ML-HSE predicts that Ba2LaPaS5 [#36] has a predicted band gap of 0.00 eV.
ML-r2SCAN+rVV10 predicts that amorphous Ge31Se54Te15 (remark: a learned potential made the glass) has a mass density of 4.44 g/cm3.
an ML model of a learned potential gives amorphous As34Ge25Se27S14 a mass density of 4.14 g/cm3.
ML-HSE predicts that YBaInS4 [Imma] has a predicted band gap of 1.68 eV.